Estimates from a network trained on simulations for real and hypothetical materials.

ML-r²SCAN run on orthorhombic YNiSi (space group Pnma) (remark: without LO-TO splitting) finished: highest zone-center phonon = 332 cm-1
ML-r²SCAN+U run on monoclinic RbMo2O2(TaO4)(Ta2O7) (space group C2/c) (remark: without LO-TO splitting) finished: highest zone-center phonon = 980 cm-1
ML-r²SCAN+rVV10 run on trigonal Rb2Na2NiBi4Rh (space group P3) (remark: without LO-TO splitting) finished: highest zone-center phonon = 228 cm-1
ML-r²SCAN run on SrZnGa2S5 (space group R-3c) (remark: without LO-TO splitting) finished: highest zone-center phonon = 438 cm-1
ML-PBE0 run on triclinic Ca4HfIr3Si4O20 (space group P-1) (remark: without LO-TO splitting) finished: highest zone-center phonon = 1024 cm-1
ML-r²SCANh run on RbBaNbO4 (space group P212121) (remark: without LO-TO splitting) finished: highest zone-center phonon = 856 cm-1
ML-r²SCAN run on monoclinic Mn2Cu2Te3AsRh (space group Cm) (remark: without LO-TO splitting) finished: highest zone-center phonon = 235 cm-1
ML-r²SCAN+rVV10 run on cubic Cs2PdBr6 (space group Fm-3m) (remark: without LO-TO splitting) finished: highest zone-center phonon = 236 cm-1
ML-r²SCAN+rVV10 run on ZrNCl (space group R-3m) (remark: without LO-TO splitting) finished: highest zone-center phonon = 634 cm-1
ML-r²SCAN run on tetragonal Li8Sb2S (space group I4_1md) (remark: without LO-TO splitting) finished: highest zone-center phonon = 455 cm-1
ML-r²SCAN+rVV10 run on CaI2 (space group P3m1) (remark: without LO-TO splitting) finished: highest zone-center phonon = 203 cm-1
ML-r²SCAN run on rhombohedral Lu3AlO6 (space group R-3) (remark: without LO-TO splitting) finished: highest zone-center phonon = 678 cm-1